Surrogate-model predictions

1. X₁-La₂SiO₅ (10-1)/tetragonal BiOCl (001) junction: ML-r²SCAN+rVV10 work of separation 0.34 J/m²
2. marcasite-type CuSe₂ (001)/bcc W (100) junction: ML-r²SCAN+rVV10 work of separation 3.77 J/m²
3. Pm-3m YB6(111) on I41/amd BaCu2O2(100): ML-r²SCAN+rVV10 (remark: this method failed a lab check: work of separation) work of separation 1.27 J/m²
4. Fdd2 Y3Ge5(001) on F-43m AlAs(100): ML-r²SCAN+rVV10 (remark: this method failed a lab check: work of separation) work of separation 2.03 J/m²
5. triclinic Te₃SeO₈ (001)/rhombohedral RbNdO₂ (0001) junction: ML-r²SCAN+rVV10 work of separation 0.46 J/m²
6. lithium niobate-type LiNbO₃ (11−20)/Ru (0001) interface: ML-r²SCAN+rVV10 (remark: this method failed a lab check: a work of adhesion's change between two substrates) work of separation 1.52 J/m²
7. tetragonal WB (001)/cubic DyH₂ (111) junction: ML-r²SCAN+rVV10 work of separation 2.78 J/m²
8. R-3m B6O(10-11) on P-3c1 Mg4Nb2O9(0001): ML-r²SCAN+rVV10 work of separation 2.32 J/m²
9. cubic BaSnO₃ (100)/rhombohedral Ba₂NF (10-14) junction: ML-r²SCAN+rVV10 work of separation 2.83 J/m²
10. cubic CaSe (100)/tetragonal AgGaS₂ (101) junction: ML-r²SCAN+rVV10 work of separation 0.53 J/m²
11. cubic TiW (110) [bcc (110)]/bcc Ta (110) junction: ML-r²SCAN+rVV10 work of separation 5.77 J/m²
12. Cmcm NbB(010) on P42/mnm SnO2(110): ML-r²SCAN+rVV10 (remark: this method failed a lab check: work of separation) work of separation 3.46 J/m²
13. Sn(100) on TiC(001) (rock salt structure): ML-r²SCAN+rVV10 (remark: this method has passed no lab check, and failed one on pairs that react) work of separation 1.23 J/m²
14. hexagonal LaZn₅ (0001)/cubic VH₂ (111) junction: ML-r²SCAN+rVV10 work of separation 1.99 J/m²
15. orthorhombic CaTi₂O₄ (001)/ferroelectric orthorhombic ZrO₂ (100) junction: ML-r²SCAN+rVV10 (remark: this method failed a lab check: work of separation) work of separation 1.5 J/m²
16. δ-UO₃ (100)/tetragonal InGaAs₂ (001) [zincblende (100)] junction: ML-r²SCAN+rVV10 work of separation 0.84 J/m²
17. orthorhombic Ir₃Si₄ (100)/rhombohedral RbTbS₂ (10-14) junction: ML-r²SCAN+rVV10 (remark: this method failed a lab check: work of separation) work of separation 1.05 J/m²
18. fcc Ag (110)/orthorhombic Sb₂Se₃ (100) junction: ML-r²SCAN+rVV10 (remark: this method failed a lab check: work of separation) work of separation 0.76 J/m²
19. Fm-3m DyH2(110) on Cmcm ZrGe2(021): ML-r²SCAN+rVV10 work of separation 1.46 J/m²
20. Fm-3m KBr(100) on P42/mnm MgSb2O6(100): ML-r²SCAN+rVV10 work of separation 0.44 J/m²
21. A15 Nb₃Au (100)/orthorhombic InGaN₂ (010) [wurtzite (10-10)] junction: ML-r²SCAN+rVV10 (remark: this method failed a lab check: work of separation) work of separation 3.57 J/m²
22. hexagonal Be (0001)/tetragonal NbP (001) junction: ML-r²SCAN+rVV10 work of separation 4.07 J/m²
23. P63/mcm Sc5Si3(0001) on Fm-3m BaF2(111): ML-r²SCAN+rVV10 (remark: this method failed a lab check: work of separation) work of separation 1.29 J/m²
24. cubic Fe₃O₄ (110)/spinel ZnRh₂O₄ (110) junction: ML-r²SCAN+rVV10 (remark: this method failed a lab check: work of separation) work of separation 2.54 J/m²
25. monoclinic TaTe₂ (20-1)/cubic BP (111)A junction: ML-r²SCAN+rVV10 (remark: this method failed a lab check: work of separation) work of separation 0.57 J/m²
26. tetragonal WSi₂ (001)/orthorhombic PtGe₂ (010) junction: ML-r²SCAN+rVV10 work of separation 2.35 J/m²
27. Cmcm CaPtO3(010) on R-3m TlBiS2(10-14): ML-r²SCAN+rVV10 work of separation 1.48 J/m²
28. orthorhombic YSi (111)/tetragonal Si₃Ge (112) [diamond structure (110)] junction: ML-r²SCAN+rVV10 (remark: this method failed a lab check: work of separation) work of separation 2.32 J/m²
29. P63/mmc CrSb(10-10) on R-3m Cs2O(10-14): ML-r²SCAN+rVV10 (remark: this method failed a lab check: work of separation) work of separation 0.83 J/m²
30. cubic TiRu (110)/monoclinic Ba₂Bi₂O₅ (011) junction: ML-r²SCAN+rVV10 (remark: this method failed a lab check: work of separation) work of separation 2.32 J/m²
31. D03 Fe₃Al (100)/orthorhombic ZrPtGe (101) junction: ML-r²SCAN+rVV10 work of separation 4 J/m²
32. monoclinic Pd₇Se₂ (10-1)/bcc V (100) junction: ML-r²SCAN+rVV10 work of separation 4.46 J/m²